# Machine-learning estimates for real and hypothetical materials

Task: estimate the ML-r2SCAN+rVV10 with HSE06 band edges result for the face-centered cubic Pt(110)/tetragonal AlInAs2(100) [zincblende (110)] interface (remark: this method failed a lab check).
Answer: electron barrier 0.68 eV

Q: What does ML-r2SCAN+rVV10 with HSE06 band edges give for P63/mmc Nb2AlC(0001) on Pnma MoO3(100) (remark: this method failed a lab check)?
A: The electron barrier is 0.19 eV.

Task: estimate the ML-r2SCAN+rVV10 with HSE06 band edges result for the cubic FeRh(111)/rhombohedral SbI3(0001) interface (remark: this method failed a lab check).
Answer: electron barrier 0.37 eV

Q: What does ML-r2SCAN+rVV10 with HSE06 band edges give for the fcc Cu(110)/tetragonal Cu2S(101) interface (remark: this method failed a lab check)?
A: The electron barrier is 0.63 eV.

Task: estimate the ML-r2SCAN+rVV10 with HSE06 band edges result for the tetragonal NbPd3(001)/tetragonal CaHI(001) interface (remark: this method failed a lab check).
Answer: electron barrier 0.84 eV

Q: What does ML-r2SCAN+rVV10 with HSE06 band edges give for the face-centered cubic Al(100)/tetragonal CdZnTe2(112) [zincblende (110)] interface (remark: this method failed a lab check)?
A: The electron barrier is 0.62 eV.

Q: What does ML-r2SCAN+rVV10 with HSE06 band edges give for P63/mmc AuSn(10-11) on P2/c GdTaO4(001) (remark: this method failed a lab check; 4f levels left out)?
A: The electron barrier is 1.30 eV.

Q: What does ML-r2SCAN+rVV10 with HSE06 band edges give for Pnnm Pd2B(101) on R3c BiFeO3(11-20) (remark: this method failed a lab check)?
A: The electron barrier is 1.30 eV.

Task: estimate the ML-r2SCAN+rVV10 with HSE06 band edges result for R-3c Ni3C(01-12) on Fm-3m MgSe(100), fit 2 (remark: this method failed a lab check).
Answer: electron barrier 0.63 eV

Task: estimate the ML-r2SCAN+rVV10 with HSE06 band edges result for the hexagonal Nd(0001)/B1 MgO(100) interface (remark: this method failed a lab check; 4f levels left out).
Answer: electron barrier 2.02 eV

Task: estimate the ML-r2SCAN+rVV10 with HSE06 band edges result for the hexagonal Ru(10-10)/tetragonal BaTiO3(100) interface (remark: this method failed a lab check).
Answer: electron barrier 0.40 eV

Q: What does ML-r2SCAN+rVV10 with HSE06 band edges give for P63/mmc Hf2S(10-10) on P6322 BaAl2O4(0001) (remark: this method failed a lab check)?
A: The electron barrier is 1.03 eV.

Task: estimate the ML-r2SCAN+rVV10 with HSE06 band edges result for I41/amd YSi2(101) on C2/m Gd3BiO3(100) (remark: this method failed a lab check; 4f levels left out).
Answer: electron barrier 0.89 eV

Task: estimate the ML-r2SCAN+rVV10 with HSE06 band edges result for the hexagonal Pt2B(10-10)/tetragonal Ca4As2O(001) interface (remark: this method failed a lab check).
Answer: electron barrier 0.88 eV

Task: estimate the ML-r2SCAN+rVV10 with HSE06 band edges result for Fm-3m Ca(100) on I-4 ZnIn2Se4(100) (remark: this method failed a lab check).
Answer: electron barrier -0.05 eV

Task: estimate the ML-r2SCAN+rVV10 with HSE06 band edges result for the cubic Co2MnSi(111)/monoclinic BiS2(10-1) interface (remark: this method failed a lab check).
Answer: electron barrier 0.57 eV

Q: What does ML-r2SCAN+rVV10 with HSE06 band edges give for the rhombohedral NiS(11-20)/anti-K2NiF4-type Ca4Bi2O(001) interface (remark: this method failed a lab check)?
A: The electron barrier is 1.34 eV.

Q: What does ML-r2SCAN+rVV10 with HSE06 band edges give for the 3C-Ag(111)/rhombohedral IrF3(0001) interface (remark: this method failed a lab check)?
A: The electron barrier is 2.21 eV.

Task: estimate the ML-r2SCAN+rVV10 with HSE06 band edges result for the fcc Cu(111)/matlockite-type NdOCl(001) interface (remark: this method failed a lab check; 4f levels left out).
Answer: electron barrier 2.15 eV

Q: What does ML-r2SCAN+rVV10 with HSE06 band edges give for the rhombohedral Ni3Se2(10-11)/tetragonal CaMoO4(001) interface (remark: this method failed a lab check)?
A: The electron barrier is 0.76 eV.

Q: What does ML-r2SCAN+rVV10 with HSE06 band edges give for the cubic NdSe(100)/chalcopyrite-type CuPN2(110) interface, coincidence cell 3 (remark: this method failed a lab check; 4f levels left out)?
A: The electron barrier is 1.99 eV.

Task: estimate the ML-r2SCAN+rVV10 with HSE06 band edges result for Fm-3m ThN(100) on Fm-3m MgO(100) (remark: this method failed a lab check).
Answer: electron barrier 1.97 eV

Q: What does ML-r2SCAN+rVV10 with HSE06 band edges give for the face-centered cubic Pt(111)/trigonal Er2O2Se(0001) interface (remark: this method failed a lab check; 4f levels left out)?
A: The electron barrier is 2.30 eV.

Task: estimate the ML-r2SCAN+rVV10 with HSE06 band edges result for the orthorhombic ScGe2(010)/tetragonal PrSF(001) interface (remark: this method failed a lab check; 4f levels left out).
Answer: electron barrier -0.33 eV

Task: estimate the ML-r2SCAN+rVV10 with HSE06 band edges result for the MAX-phase Ti2GaN(0001)/tetragonal AlGaAs2(100) [zincblende (110)] interface (remark: this method failed a lab check).
Answer: electron barrier 0.59 eV

Q: What does ML-r2SCAN+rVV10 with HSE06 band edges give for the hexagonal CuS(0001)/B1 MgO(100) interface, coincidence cell 2 (remark: this method failed a lab check)?
A: The electron barrier is 3.50 eV.

Q: What does ML-r2SCAN+rVV10 with HSE06 band edges give for Pbcn Mo2C(101) on P63/mmc GaS(0001) (remark: this method failed a lab check)?
A: The electron barrier is 0.70 eV.

Q: What does ML-r2SCAN+rVV10 with HSE06 band edges give for the rutile-type RuO2(100)/tetragonal AlGaAs2(100) [zincblende (110)] interface (remark: this method failed a lab check)?
A: The electron barrier is 1.29 eV.

Task: estimate the ML-r2SCAN+rVV10 with HSE06 band edges result for the GdFeO3-type SrRuO3(101)/rhombohedral InSe(0001) interface (remark: this method failed a lab check).
Answer: electron barrier -0.13 eV

Task: estimate the ML-r2SCAN+rVV10 with HSE06 band edges result for P213 PdGa(110) on P-1 Nb2Se9(001) (remark: this method failed a lab check).
Answer: electron barrier 0.78 eV

Task: estimate the ML-r2SCAN+rVV10 with HSE06 band edges result for the tetragonal Zr5Te4(110)/cubic ZrO2(111) interface (remark: this method failed a lab check).
Answer: electron barrier 0.58 eV

Task: estimate the ML-r2SCAN+rVV10 with HSE06 band edges result for Fm-3m LaSb(100) on P4/nmm BaHI(001) (remark: this method failed a lab check).
Answer: electron barrier 1.26 eV